Neural-network predictions for materials that may not exist.

GaLaSi (P63/mmc, no. 194) / ML-r2SCAN / shear modulus 57 GPa
Nb3Mg3LaAc2Ba3O18 (P1, no. 1) / ML-HSE06 / electronic permittivity 4.23
CdTa in contact with a-Al2O3 / ML-r2SCAN (remark: a learned potential made the glass) / unrelaxed work of separation 0.74 J/m²
β-Al1.5In0.5O3/β-Al0.5In0.25Ga1.25O3 on β-Al1.25Ga0.75O3(010) / an ML model of a dielectric-dependent hybrid+SOC (remark: this method failed a lab check) / electron barrier from the first layer into the second -0.56 eV
Ta(110)/SnO2(100) / ML-r²SCAN+rVV10 with HSE06 band edges / electron barrier -0.48 eV
Zr3AlSi (Cmcm), (011) surface / ML-r2SCAN / surface energy 1.88 J/m2
amorphous Fe44Co30Ni26 / ML-r2SCAN (remark: a learned potential made the glass; the modulus is about 15% above a fully relaxed glass's) / Young's modulus 150 GPa
NbBiMgO5 (Pbca, no. 61) / ML-r2SCAN / energy of formation -2.47 eV/atom